Machine-learning estimates, not calculations

* zinc-blende boron nitride, complex of C replacing N and interstitial F: ML-estimated DFT-HSE06 binding energy (positive if they attract) (between neutral defects) 2.96 eV
* zinc-blende gallium arsenide [F-43m], complex of K replacing Ga and the As vacancy: ML-estimated DFT-HSE06 (remark: shallow levels aren't counted) transition level below conduction band (+1/-1) 0.74 eV
* diamond cubic silicon [Fd-3m], complex of interstitial Fe and interstitial Fe: ML-predicted DFT-HSE06 (remark: shallow levels aren't counted) transition level above valence band (+1/0) 0.73 eV
* rutile germanium dioxide [P42/mnm], La hopping between interstitial positions, +3 charge state: ML-predicted DFT-r2SCAN migration barrier 1.86 eV
* wurtzite aluminum nitride [P63mc], complex of As replacing N and interstitial H: estimated DFT-HSE06 binding energy (positive if they attract) (between neutral defects) 0.44 eV
* beta-gallium oxide [C2/m], complex of Ag replacing Ga and Lu replacing Ga: ML-estimated DFT-HSE06 (remark: shallow levels aren't counted) transition level above valence band (-1/-2) 1.94 eV
* zinc-blende gallium phosphide [F-43m], Ru hopping between interstitial positions, +1 charge state: ML-predicted DFT-r2SCAN migration barrier 0.86 eV
* cubic diamond (carbon), complex of substitutional Bi and substitutional Cl: ML-DFT-HSE06 (remark: shallow levels aren't counted) transition level above valence band (+2/+1) 1.9 eV
* m-zirconia, complex of Cl replacing O and W replacing Zr: ML-DFT-HSE06 binding energy (positive if they attract) (Cl_O(+3) + W_Zr(+2) → Cl_O–W_Zr(+5)) -0.9 eV
* ferroelectric orthorhombic hafnium oxide, complex of Ca replacing Hf and P replacing Hf: ML-predicted DFT-HSE06 binding energy (positive if they attract) (Fermi level at the host's own trapped hole's level) 1.09 eV
* bromellite (beryllium oxide), complex of Ba replacing Be and Lu replacing Be: ML-predicted DFT-HSE06 (remark: shallow levels aren't counted) transition level above valence band (-1/-3) 9.03 eV
* rutile titanium dioxide [P42/mnm], O-vacancy-assisted migration of O-site Si, neutral: ML-predicted DFT-r2SCAN migration barrier 1.94 eV
* wurtzite gallium nitride, complex of the N vacancy and the N vacancy: surrogate DFT-HSE06 binding energy (positive if they attract) (between neutral defects) 1.07 eV
* garnet YAG [Ia-3d], N hopping between interstitial positions, -3 charge state: ML-DFT-r2SCAN migration barrier 1.44 eV
* CuAu-I ordered In0.5Ga0.5As [P-4m2], complex of N replacing As and Ta replacing In, ordered alloy: surrogate DFT-HSE06 (remark: shallow levels aren't counted) transition level above valence band (+1/0) 0.41 eV
* bixbyite indium oxide, complex of W replacing In and W replacing In: ML-DFT-HSE06 binding energy (positive if they attract) (Fermi level at the host's own trapped hole's level) -2.49 eV
* A-lanthanum oxide, complex of Cl replacing O and the La vacancy: surrogate DFT-HSE06 binding energy (positive if they attract) (Cl_O(+1) + v_La(-3) → Cl_O–v_La(-2)) 1.67 eV
* 4H-silicon carbide, complex of S replacing Si and vanadium replacing C: ML-predicted DFT-HSE06 (remark: shallow levels aren't counted) transition level above valence band (+2/+1) 1.24 eV
* zircon-type ZrSiO4, complex of Re replacing Zr and Ti replacing Zr: estimated DFT-HSE06 (remark: shallow levels aren't counted) transition level above valence band (+2/+1) 2.75 eV
* β-silicon nitride, complex of Sb replacing Si and interstitial Na: ML-predicted DFT-HSE06 binding energy (positive if they attract) (Sb_Si(-1) + Na_i(+1) → Sb_Si–Na_i(0)) 1.18 eV
* diamond-cubic germanium [Fd-3m], complex of substitutional Si and substitutional Sn: estimated DFT-HSE06 binding energy (positive if they attract) (Fermi level at the valence band's top) 0.01 eV
* ZnTe (zinc telluride) [F-43m], complex of Cl replacing Te and La replacing Zn: ML-predicted DFT-HSE06 (remark: shallow levels aren't counted) transition level above valence band (+2/0) 1.33 eV
* wurtzite ZnO [P63mc], Sn on Zn's site next to interstitial vanadium (V, which isn't a vacancy): ML-estimated DFT-HSE06 (remark: shallow levels aren't counted) transition level above valence band (+2/+1) 1.86 eV
* α-alumina, complex of W replacing Al and a native Al interstitial: estimated DFT-HSE06 (remark: shallow levels aren't counted) transition level above valence band (+1/0) 5.81 eV
* molybdenite (molybdenum disulfide) [P63/mmc], complex of interstitial H and a native S interstitial: ML-estimated DFT-HSE06 binding energy (positive if they attract) (H_i(-1) + S_i(0) → H_i–S_i(-1)) 1.45 eV
* rutile tin dioxide, complex of Re replacing Sn and Sr replacing Sn: estimated DFT-HSE06 binding energy (positive if they attract) (Re_Sn(+3) + Sr_Sn(-1) → Re_Sn–Sr_Sn(+2)) 1.86 eV
* cubic indium phosphide [F-43m], complex of Na replacing In and antisite P on the In sublattice: ML-DFT-HSE06 binding energy (positive if they attract) (Na_In(-2) + P_In(+2) → Na_In–P_In(0)) 1.38 eV
* MgO (magnesium oxide) [Fm-3m], complex of P replacing O and Sr replacing Mg: estimated DFT-HSE06 binding energy (positive if they attract) (between neutral defects) 0.2 eV
* Si2N2O [Cmc21], Na on Si's site next to S on N's site: estimated DFT-HSE06 binding energy (positive if they attract) (Na_Si(-3) + S_N(+1) → Na_Si–S_N(-2)) 3.02 eV
* ordered ferroelectric Hf0.5Zr0.5O2 [Pc], Cr hopping between interstitial positions, +1 charge state: ML-predicted DFT-r2SCAN migration barrier 2.31 eV
* TiC [Fm-3m], W migration by the vacancy mechanism, rock-salt, on C's site, paired with a vacancy of C: ML-DFT-r2SCAN migration barrier 4.56 eV
* zinc-blende ZnS [F-43m], complex of Al replacing Zn and In replacing Zn: surrogate DFT-HSE06 (remark: shallow levels aren't counted) transition level above valence band (+2/+1) 2.76 eV